Machine-learning estimates, not calculations

{"formula": "P213 RuSi(110) on Ibam Ba2ZnAs2(010)", "xc": "estimated r2SCAN+rVV10", "W_sep [J/m²]": 1.16}
{"formula": "Fm-3m LaBi(100) on Fd-3m Ge(111)", "xc": "estimated r2SCAN+rVV10", "remark": "this method failed a lab check: work of separation", "W_sep [J/m²]": 1.34}
{"formula": "TiO2 (110) [P4_2/mnm]/MnTe (10-10)", "xc": "estimated r2SCAN+rVV10", "W_sep [J/m²]": 0.73}
{"formula": "Pm-3m ThRh3(111) on Fm-3m PrH2(111)", "xc": "estimated r2SCAN+rVV10", "W_sep [J/m²]": 2.63}